ML estimates.

ML-HSE06+SOC predicts that an InAs/Hg0.375Cd0.625S0.625Se0.0625Te0.3125 heterostructure, strained to GaSb (001) (remark: this method failed a lab check) has a ΔE_c (Hg0.375Cd0.625S0.625Se0.0625Te0.3125 relative to InAs) of 0.1 eV.
ML-HSE06+SOC predicts that Ge/Al0.5625Ga0.4375As on Ge(001) (remark: this method failed a lab check) has a ΔE_c (Al0.5625Ga0.4375As relative to Ge) of 0.2 eV.
ML-HSE06+SOC predicts that an AlAs0.4375Sb0.5625/AlAs0.25Sb0.75 heterostructure, strained to InP (001) (remark: this method failed a lab check) has a ΔE_c (AlAs0.25Sb0.75 relative to AlAs0.4375Sb0.5625) of 0.0 eV.
ML-HSE06+SOC predicts that an In0.0625Ga0.9375As0.5P0.5/In0.6875Al0.3125As heterostructure, strained to InP (001) (remark: this method failed a lab check) has a ΔE_c (In0.6875Al0.3125As relative to In0.0625Ga0.9375As0.5P0.5) of -0.1 eV.
ML-HSE06+SOC gives Al0.375Ga0.625As0.375P0.625/In0.125Ga0.875P on Si0.93Ge0.07(110) (remark: this method failed a lab check) a ΔE_c (In0.125Ga0.875P relative to Al0.375Ga0.625As0.375P0.625) of 0.1 eV.
ML-HSE06+SOC gives an In0.25Al0.75N/Al0.9375Ga0.0625N heterostructure, strained to Al0.75Ga0.25N (10−10) (remark: this method failed a lab check) a ΔE_c (Al0.9375Ga0.0625N relative to In0.25Al0.75N) of 1.2 eV.
ML-HSE06+SOC gives an In0.5Ga0.5P/AlAs heterostructure, strained to In0.125Al0.875As (001) (remark: this method failed a lab check) a ΔE_c (AlAs relative to In0.5Ga0.5P) of 0.0 eV.
ML-HSE06+SOC predicts that an AlAs/Al0.9375Ga0.0625As0.5625P0.4375 heterostructure, strained to Hg0.5625Zn0.4375Se (001) (remark: this method failed a lab check) has a ΔE_c (Al0.9375Ga0.0625As0.5625P0.4375 relative to AlAs) of -0.2 eV.
ML-HSE06+SOC gives GaSb/Zn0.625Mg0.375Se0.25Te0.75 on InAs0.8125P0.1875(001) (remark: this method failed a lab check) a ΔE_c (Zn0.625Mg0.375Se0.25Te0.75 relative to GaSb) of 0.3 eV.
ML-HSE06+SOC gives a Zn0.875Mg0.125S0.0625Te0.9375/Hg0.5Cd0.3125Mg0.1875Se heterostructure, strained to ZnTe (001) (remark: this method failed a lab check) a ΔE_c (Hg0.5Cd0.3125Mg0.1875Se relative to Zn0.875Mg0.125S0.0625Te0.9375) of -1.6 eV.
ML-HSE06+SOC predicts that a Mg0.3125Zn0.6875O/In0.3125Al0.6875N heterostructure, strained to AlN (0001) (remark: this method failed a lab check) has a ΔE_c (In0.3125Al0.6875N relative to Mg0.3125Zn0.6875O) of -0.3 eV.
ML-HSE06+SOC predicts that an AlAs0.6875P0.3125/AlAs heterostructure, strained to GaAs0.5625P0.4375 (001) (remark: this method failed a lab check) has a ΔE_c (AlAs relative to AlAs0.6875P0.3125) of 0.1 eV.
ML-HSE06+SOC gives an In0.4375Al0.1875Ga0.375As/In0.6875Al0.3125As0.25P0.75 heterostructure, strained to InP (001) (remark: this method failed a lab check) a ΔE_c (In0.6875Al0.3125As0.25P0.75 relative to In0.4375Al0.1875Ga0.375As) of 0.4 eV.
ML-HSE06+SOC gives an AlAs/In0.1875Ga0.8125P heterostructure, strained to GaP (001) (remark: this method failed a lab check) a ΔE_c (In0.1875Ga0.8125P relative to AlAs) of 0.5 eV.
ML-HSE06+SOC gives an In0.6875Ga0.3125As/AlAs heterostructure, strained to GaAs (001) (remark: this method failed a lab check) a ΔE_c (AlAs relative to In0.6875Ga0.3125As) of 0.6 eV.
ML-HSE06+SOC gives a Si0.75Ge0.125Sn0.125/Si0.75Ge0.25 heterostructure, strained to Si0.4375Ge0.5625 (001) (remark: this method failed a lab check) a ΔE_c (Si0.75Ge0.25 relative to Si0.75Ge0.125Sn0.125) of -0.1 eV.
ML-HSE06+SOC predicts that a GaAs/In0.1875Ga0.8125As0.9375P0.0625 heterostructure, strained to AlAs0.3125P0.6875 (001) (remark: this method failed a lab check) has a ΔE_c (In0.1875Ga0.8125As0.9375P0.0625 relative to GaAs) of -0.2 eV.
ML-HSE06+SOC predicts that an In0.375Ga0.625As/In0.4375Al0.5625As0.5P0.5 heterostructure, strained to Si (001) (remark: this method failed a lab check) has a ΔE_c (In0.4375Al0.5625As0.5P0.5 relative to In0.375Ga0.625As) of 0.3 eV.
ML-HSE06+SOC gives a GaAs0.875Sb0.125/In0.25Al0.6875Ga0.0625P heterostructure, strained to Si0.5Ge0.5 (001) (remark: this method failed a lab check) a ΔE_c (In0.25Al0.6875Ga0.0625P relative to GaAs0.875Sb0.125) of -0.1 eV.
ML-HSE06+SOC predicts that an Al0.6875Ga0.3125N/ZnO heterostructure, strained to Al0.75Ga0.25N (0001) (remark: this method failed a lab check) has a ΔE_c (ZnO relative to Al0.6875Ga0.3125N) of -1.3 eV.
ML-HSE06+SOC predicts that a Si0.875Ge0.0625Sn0.0625/Si0.34375Ge0.65625 heterostructure, strained to Si0.875Sn0.125 (001) (remark: this method failed a lab check) has a ΔE_c (Si0.34375Ge0.65625 relative to Si0.875Ge0.0625Sn0.0625) of 0.4 eV.
ML-HSE06+SOC predicts that Hg0.25Zn0.75S0.6875Se0.1875Te0.125/Ge on In0.4375Ga0.5625As(110) (remark: this method failed a lab check) has a ΔE_c (Ge relative to Hg0.25Zn0.75S0.6875Se0.1875Te0.125) of 0.0 eV.
ML-HSE06+SOC predicts that In0.0625Ga0.9375As0.125Sb0.875/AlAs0.625Sb0.375 on GaAs(001) (remark: this method failed a lab check) has a ΔE_c (AlAs0.625Sb0.375 relative to In0.0625Ga0.9375As0.125Sb0.875) of -0.1 eV.
ML-HSE06+SOC gives a Ge/Si0.78125Ge0.21875 heterostructure, strained to GaAs (110) (remark: this method failed a lab check) a ΔE_c (Si0.78125Ge0.21875 relative to Ge) of -0.3 eV.
ML-HSE06+SOC gives Si0.96875Sn0.03125/Si0.15625Ge0.84375 on Si0.25Ge0.75(001) (remark: this method failed a lab check) a ΔE_c (Si0.15625Ge0.84375 relative to Si0.96875Sn0.03125) of 0.7 eV.
ML-HSE06+SOC gives a Si0.375Ge0.625/Si0.9375Sn0.0625 heterostructure, strained to Si0.875Sn0.125 (110) (remark: this method failed a lab check) a ΔE_c (Si0.9375Sn0.0625 relative to Si0.375Ge0.625) of -0.3 eV.
ML-HSE06+SOC gives a GaAs0.125Sb0.875/InAs heterostructure, strained to AlSb (001) (remark: this method failed a lab check) a ΔE_c (InAs relative to GaAs0.125Sb0.875) of -0.7 eV.
ML-HSE06+SOC gives an In0.375Al0.5Ga0.125P/In0.0625Al0.9375As0.8125Sb0.1875 heterostructure, strained to AlAs0.5P0.5 (110) (remark: this method failed a lab check) a ΔE_c (In0.0625Al0.9375As0.8125Sb0.1875 relative to In0.375Al0.5Ga0.125P) of -0.2 eV.
ML-HSE06+SOC predicts that a Si0.03125Ge0.96875/Si0.875Sn0.125 heterostructure, strained to Si0.5Ge0.5 (001) (remark: this method failed a lab check) has a ΔE_c (Si0.875Sn0.125 relative to Si0.03125Ge0.96875) of -0.4 eV.
ML-HSE06+SOC predicts that an In0.0625Al0.6875Ga0.25As/GaAs heterostructure, strained to Si0.25Ge0.75 (001) (remark: this method failed a lab check) has a ΔE_c (GaAs relative to In0.0625Al0.6875Ga0.25As) of -0.2 eV.
ML-HSE06+SOC gives a Cd0.6875Mg0.3125S/In0.9375Al0.0625As0.125P0.875 heterostructure, strained to GaSb (001) (remark: this method failed a lab check) a ΔE_c (In0.9375Al0.0625As0.125P0.875 relative to Cd0.6875Mg0.3125S) of -0.2 eV.
ML-HSE06+SOC predicts that an InAs/In0.375Al0.625Sb heterostructure, strained to InSb (001) (remark: this method failed a lab check) has a ΔE_c (In0.375Al0.625Sb relative to InAs) of 1.4 eV.